Machine-learning estimates for known or invented materials:

amorphous gallium silicon tungsten oxide (Si/(Ga+Si+W) = 0.35, W/(Ga+Si+W) = 0.14) | ML-r2SCAN+rVV10 (remark: a learned potential made the glass) | elastic modulus 59 GPa
Ge4HO6 (R3) | ML-r2SCAN+U | ΔHf -1.47 eV atom⁻¹
Ca6Bi2S3 (C2/m, No. 12) | ML-r2SCAN+rVV10 | ΔHf -1.67 eV atom⁻¹
amorphous Ta76Hf19Nb5 oxide | ML-r2SCAN+rVV10 (remark: a learned potential made the glass) | energy of formation ΔEf -3.14 eV atom⁻¹
junction between KTa0.75Sb0.25O3 and Ba0.5Pb0.5TiO3, pseudomorphic on SrTiO3(001) | an ML model of a dielectric-dependent hybrid + SOC (remark: this method failed a lab check) | conduction band offset (Ba0.5Pb0.5TiO3 relative to KTa0.75Sb0.25O3) -0.36 eV
Zr4Sn2Ir (R-3m, No. 166) | ML-r²SCAN | plasma energy 3.01 eV
amorphous SiO2/HfO2 with an oxide layer of 75% Ti and 25% Nd | ML-r²SCAN (remark: a learned potential made the glass; this method failed a lab check; the HfO2 is largely crystalline) | threshold voltage shift ΔVth -0.186 V
Fr2Te2O7 (C2/c, No. 15) | ML-r²SCAN | incompressibility 35.3 GPa